At the ML-r2SCAN with HSE06 band edges level, a C_As center in Mg3Sb2As4 [#98] (remark: further charges may be stable) shows a transition level above valence band (0/-1) of 0.02 eV.

At the ML-r2SCAN with HSE06 band edges level, Li on Ca's site in CaAl2O4 [Cmcm] (remark: further charges may be stable) shows a transition level above valence band (0/-1) of 1.35 eV.

According to ML-r2SCAN with HSE06 band edges, a Si_Sb center in Ba2YSbO6 [#225] (remark: further charges may be stable) has a transition level above valence band (0/-1) of 1.40 eV.

According to ML-r2SCAN+rVV10 with HSE06 band edges, a S_Sb center in GaSbS4 [#10] (remark: further charges may be stable) has a transition level above valence band (0/-1) of 0.83 eV.

According to ML-HSE06, Hf on Te's site in Hf3TeO8 [P21/c] (remark: further charges may be stable) has a transition level above valence band (0/-1) of 3.68 eV.

According to ML-DD-RSH-CAM, a F_S center in GeS2 [#43] (remark: further charges may be stable) has a transition level above valence band (0/-1) of 2.72 eV.

At the ML-HSE06 level, a Se_Br center in Ge(OH)Br [#2] (remark: further charges may be stable) shows a transition level above valence band (0/-1) of 1.31 eV.

According to ML-r2SCAN+rVV10 with HSE06 band edges, Zn on Sc's site in Sc2Te3 [Fddd] (remark: further charges may be stable) has a transition level above valence band (0/-1) of 0.00 eV.

At the ML-HSE06 level, B on P's site in LaSiP3 [P21/c] (remark: further charges may be stable) shows a transition level above valence band (0/-1) of 0.63 eV.

According to ML-HSE06, a Ge_As center in SiAs [#12] (remark: further charges may be stable) has a transition level above valence band (0/-1) of 0.21 eV.

According to ML-r2SCAN with HSE06 band edges, a V_N center in Sr4SiGe3N8 [#14] (remark: further charges may be stable) has a transition level above valence band (0/-1) of 2.67 eV.

According to ML-HSE06, a B_Sn center in Mg2SnGeP4 [#82] (remark: further charges may be stable) has a transition level above valence band (0/-1) of 0.24 eV.

At the ML-HSE06 level, a V_O center in Tl2SrTi2O6 [#139] (remark: further charges may be stable) shows a transition level above valence band (0/-1) of 2.55 eV.

At the ML-r2SCAN+rVV10 with HSE06 band edges level, a V_Ge center in Ag2GeTe2Se [#36] (remark: further charges may be stable) shows a transition level above valence band (0/-1) of 0.26 eV.

At the ML-r2SCAN with HSE06 band edges level, a Mg_Er center in zircon-type ErPO4 (remark: further charges may be stable; 4f levels left out) shows a transition level above valence band (0/-1) of 1.26 eV.

According to ML-r2SCAN with HSE06 band edges, Li on Hg's site in Cu2HgGeS4 [I-42m] (remark: further charges may be stable) has a transition level above valence band (0/-1) of 0.03 eV.

According to ML-HSE06, a Ga_Ge center in Ga4GeO8 [#12] (remark: further charges may be stable) has a transition level above valence band (0/-1) of 0.91 eV.

At the ML-r2SCAN with HSE06 band edges level, N on O's site in YBiO3 [Pnma] (remark: further charges may be stable) shows a transition level above valence band (0/-1) of 0.95 eV.

According to ML-DD-RSH-CAM, a K_Ba center in Ba2Ge [#62] (remark: further charges may be stable) has a transition level above valence band (0/-1) of 0.00 eV.

According to ML-DD-RSH-CAM, a V_Hg center in Hg2Cd2Te3S [#5] (remark: further charges may be stable) has a transition level above valence band (0/-1) of 0.29 eV.

According to ML-r2SCAN with HSE06 band edges, a Ni_Cu center in Cu3In2AlO6 [#12] (remark: further charges may be stable) has a transition level above valence band (0/-1) of 2.07 eV.

According to ML-DD-RSH-CAM, a V_N center in layered hexagonal MgMoN2 (remark: further charges may be stable) has a transition level above valence band (0/-1) of 0.57 eV.

At the ML-HSE06 level, a V_Rb center in RbMgScCl6 [#163] (remark: further charges may be stable) shows a transition level above valence band (0/-1) of 0.96 eV.

At the ML-r2SCAN with HSE06 band edges level, a V_Al center in BiAlO3 [#99] (remark: further charges may be stable) shows a transition level above valence band (0/-1) of 0.51 eV.

At the ML-r2SCAN with HSE06 band edges level, a Ge_P center in Ca5Al2P6 [#55] (remark: further charges may be stable) shows a transition level above valence band (0/-1) of 0.66 eV.

At the ML-HSE06 level, a Li_Cd center in Cd4TeSeS2 [#121] (remark: further charges may be stable) shows a transition level above valence band (0/-1) of 0.14 eV.

At the ML-r2SCAN with HSE06 band edges level, a Ga_Sr center in SrO [#225] (remark: further charges may be stable) shows a transition level above valence band (0/-1) of 3.76 eV.

According to ML-r2SCAN with HSE06 band edges, a Br_O center in BaSO4 [#62] (remark: further charges may be stable) has a transition level above valence band (0/-1) of 3.77 eV.

At the ML-HSE06 level, a N_S center in IrS2 [#62] (remark: further charges may be stable) shows a transition level above valence band (0/-1) of 0.11 eV.

According to ML-r2SCAN+rVV10 with HSE06 band edges, a Se_Bi center in BiSc7Se12 [#12] (remark: further charges may be stable) has a transition level above valence band (0/-1) of 0.53 eV.

According to ML-HSE06, Cr on Nb's site in Ba3Al3Ge2NbO14 [P321] (remark: further charges may be stable) has a transition level above valence band (0/-1) of 1.81 eV.

According to ML-DD-RSH-CAM, a S_F center in YF3 [#176] (remark: further charges may be stable) has a transition level above valence band (0/-1) of 7.41 eV.